Q: What does ML-r2SCAN+rVV10 give for the (01-13) surface plane of InHfSbS5 (space group No. 156)?
A: The ionization potential is 5.9 eV.

Task: estimate the ML-r²SCAN result for the (010) surface plane of PbAl2O4 (space group No. 14).
Answer: ionization potential 6.2 eV

Q: What does ML-r2SCAN+U give for the (010) surface plane of BeNiAl4O8 (space group No. 36)?
A: The ionization potential is 6.6 eV.

Task: estimate the ML-r²SCAN result for the (110) surface plane of RbCSe3 (space group No. 14).
Answer: ionization potential 4.6 eV

Q: What does ML-r²SCAN give for the (01-12) surface of Ba6LaY(BO3)6 (space group R-3)?
A: The ionization potential is 4.7 eV.

Task: estimate the ML-r²SCAN result for the (100) surface plane of Ba2P2S6 (space group No. 14).
Answer: ionization potential 5.8 eV

Task: estimate the ML-r2SCAN+rVV10 result for the (11-20) surface plane of NaGaS2 (space group No. 156).
Answer: ionization potential 5.2 eV

Task: estimate the ML-r²SCAN result for the (10-11) surface plane of Sr3V2O8 (space group No. 166).
Answer: ionization potential 5.0 eV

Q: What does ML-r2SCAN+rVV10 give for the (116) surface plane of RbLiMnTe2 (space group No. 119)?
A: The ionization potential is 4.4 eV.

Q: What does ML-r²SCAN give for the (100) surface of LaBi2O4Br (space group P21/c)?
A: The ionization potential is 6.8 eV.

Q: What does ML-r²SCAN give for the (102) surface of Al16SnSi7Se8 (space group I-4)?
A: The ionization potential is 5.0 eV.

Q: What does ML-r²SCAN give for the (33-1) surface plane of Cd2ZnTe3 (space group No. 9)?
A: The ionization potential is 5.5 eV.

Q: What does ML-r²SCAN give for the (110) surface plane of HfOTe (space group No. 198)?
A: The ionization potential is 5.7 eV.

Task: estimate the ML-r2SCAN+U result for the (100) surface plane of ScFeGe2O7 (space group No. 14).
Answer: ionization potential 7.7 eV

Task: estimate the ML-r2SCAN+U+rVV10 result for the (012) surface of Ga2Ti3O7 (space group P21/m).
Answer: ionization potential 5.5 eV

Task: estimate the ML-r²SCAN result for the (100) surface of Cu2ZnGeTe2Se2 (space group C2).
Answer: ionization potential 4.7 eV

Task: estimate the ML-r2SCAN+rVV10 result for the (20-21) surface of BeCO3 (space group P3121).
Answer: ionization potential 7.7 eV

Q: What does ML-r²SCAN give for the (102) surface plane of LaOCl (space group No. 129)?
A: The ionization potential is 6.1 eV.

Q: What does ML-r2SCAN+rVV10 give for the (100) surface plane of KTlSe3 (space group No. 14)?
A: The ionization potential is 4.7 eV.

Task: estimate the ML-r²SCAN result for the (100) surface of Ba2YO3F (space group P4/nmm).
Answer: ionization potential 3.9 eV

Q: What does ML-r²SCAN give for the (02-21) surface plane of Ba8Ni15WO32 (space group No. 166)?
A: The ionization potential is 3.9 eV.

Task: estimate the ML-r2SCAN+rVV10 result for the (102) surface of BeAl2GeN4 (space group I-42m).
Answer: ionization potential 5.5 eV

Task: estimate the ML-r2SCAN+D4 result for the (001) surface plane of Ba2La4Nb2O13 (space group No. 2).
Answer: ionization potential 4.4 eV

Task: estimate the ML-r²SCAN result for the (11-20) surface of Sn7Ge9O24 (space group R3).
Answer: ionization potential 5.8 eV

Q: What does ML-r²SCAN give for the (11-2) surface of RbScO2 (space group P2/m)?
A: The ionization potential is 3.8 eV.

Task: estimate the ML-r²SCAN result for the (210) surface plane of La2BeGeO6 (space group No. 225).
Answer: ionization potential 5.7 eV

Task: estimate the ML-r2SCAN+U result for the (01-15) surface of Lu4HfTi3O14 (space group R-3m).
Answer: ionization potential 6.4 eV

Q: What does ML-r²SCAN give for the (11-1) surface plane of CaNi2(PO4)2 (space group No. 15)?
A: The ionization potential is 6.4 eV.

Task: estimate the ML-r2SCAN+rVV10 result for the (0001) surface plane of Cs6SrBr8 (space group No. 148).
Answer: ionization potential 5.8 eV

Q: What does ML-r²SCAN give for the (100) surface plane of Bi2ZnZrO6 (space group No. 4)?
A: The ionization potential is 5.9 eV.

Q: What does ML-r2SCAN+rVV10 give for the (01-15) surface of Zn4GeSiS4 (space group R3m)?
A: The ionization potential is 5.3 eV.

Task: estimate the ML-r²SCAN result for the (011) surface of Li2B4O5(OH)4·H2O (space group P-1).
Answer: ionization potential 6.9 eV